Learned estimates of DFT results for materials that may not exist.

With ML-PBEsol+U, we obtain for K3ScO3 in P-1 (remark: without LO-TO splitting) a maximum zone-center phonon frequency (no LO-TO splitting) of 633 1/cm.
Calculations on triclinic SrBiSe$_2$F in P1 with ML-r2SCAN+rVV10 (remark: without LO-TO splitting) yield a maximum zone-center phonon frequency (no LO-TO splitting) of 298 1/cm.
Calculations on trigonal La$_2$SiO$_4$(CN$_2$) in P-3m1 with ML-r²SCAN (remark: without LO-TO splitting) yield a maximum zone-center phonon frequency (no LO-TO splitting) of 2065 1/cm.
Calculations on monoclinic FeVO$_4$ in P2/c with ML-HSEsol (remark: without LO-TO splitting) yield a maximum zone-center phonon frequency (no LO-TO splitting) of 844 1/cm.
Calculations on monoclinic Na$_5$TaS$_4$Br$_2$ in P2$_1$ with ML-r2SCAN+rVV10 (remark: without LO-TO splitting) yield a maximum zone-center phonon frequency (no LO-TO splitting) of 405 1/cm.
With ML-r²SCAN, we obtain for Cu2Mn3SnS8 in C2/m (remark: without LO-TO splitting) a maximum zone-center phonon frequency (no LO-TO splitting) of 354 1/cm.
Calculations on tetragonal Gd$_2$Po$_5$O$_{13}$ in I-4m2 with ML-HSE (remark: without LO-TO splitting) yield a maximum zone-center phonon frequency (no LO-TO splitting) of 665 1/cm.
With ML-r2SCAN+rVV10, we obtain for rhombohedral RbErTe$_2$ in R-3m (remark: without LO-TO splitting) a maximum zone-center phonon frequency (no LO-TO splitting) of 150 1/cm.
Calculations on cubic MgIn$_2$O$_4$ in Fd-3m with ML-r2SCANh (remark: without LO-TO splitting) yield a maximum zone-center phonon frequency (no LO-TO splitting) of 621 1/cm.
Calculations on monoclinic Nb$_2$Si$_6$Tc in C2/m with ML-r²SCAN (remark: without LO-TO splitting) yield a maximum zone-center phonon frequency (no LO-TO splitting) of 455 1/cm.
With ML-r2SCAN+rVV10, we obtain for SbOF in P21 (remark: without LO-TO splitting) a maximum zone-center phonon frequency (no LO-TO splitting) of 701 1/cm.
Calculations on trigonal RaSrTiPd$_2$O$_7$ in P312 with ML-r²SCAN (remark: without LO-TO splitting) yield a maximum zone-center phonon frequency (no LO-TO splitting) of 676 1/cm.
Calculations on monoclinic Y$_2$BaF$_8$ in C2/m with ML-r2SCAN+U (remark: without LO-TO splitting) yield a maximum zone-center phonon frequency (no LO-TO splitting) of 457 1/cm.
With ML-r²SCAN, we obtain for beta-NaHSO$_4$ (remark: without LO-TO splitting) a maximum zone-center phonon frequency (no LO-TO splitting) of 3182 1/cm.
With ML-r2SCAN+U, we obtain for monoclinic Ba$_3$GeTi$_2$O$_9$ in C2/m (remark: without LO-TO splitting) a maximum zone-center phonon frequency (no LO-TO splitting) of 756 1/cm.
With ML-r2SCAN+U, we obtain for CaFe6SO12 in P-421c (remark: without LO-TO splitting) a maximum zone-center phonon frequency (no LO-TO splitting) of 906 1/cm.
With ML-r2SCAN+U, we obtain for Sr4LaCePuVO12 in P-1 (remark: without LO-TO splitting) a maximum zone-center phonon frequency (no LO-TO splitting) of 720 1/cm.
With ML-r²SCAN, we obtain for tetragonal Ba$_2$LaCo$_2$TaO$_8$ in P4/mmm (remark: without LO-TO splitting) a maximum zone-center phonon frequency (no LO-TO splitting) of 753 1/cm.
With ML-r²SCAN, we obtain for IrB in Pnma (remark: without LO-TO splitting) a maximum zone-center phonon frequency (no LO-TO splitting) of 680 1/cm.
Calculations on orthorhombic NaOs$_2$Br$_8$ in Amm2 with ML-r2SCAN+rVV10 (remark: without LO-TO splitting) yield a maximum zone-center phonon frequency (no LO-TO splitting) of 269 1/cm.
With ML-r2SCAN+rVV10, we obtain for monoclinic Sn$_4$SI$_6$ in C2/m (remark: without LO-TO splitting) a maximum zone-center phonon frequency (no LO-TO splitting) of 248 1/cm.
Calculations on hexagonal KCa(GeO$_3$)F in P-6c2 with ML-r²SCAN (remark: without LO-TO splitting) yield a maximum zone-center phonon frequency (no LO-TO splitting) of 828 1/cm.
Calculations on tetragonal ZnFe$_2$Te$_4$ in I-4 with ML-r2SCAN+rVV10 (remark: without LO-TO splitting) yield a maximum zone-center phonon frequency (no LO-TO splitting) of 230 1/cm.
With ML-r2SCAN+rVV10, we obtain for rhombohedral Ag$_2$Ga$_2$TeS$_3$ in R-3m (remark: without LO-TO splitting) a maximum zone-center phonon frequency (no LO-TO splitting) of 343 1/cm.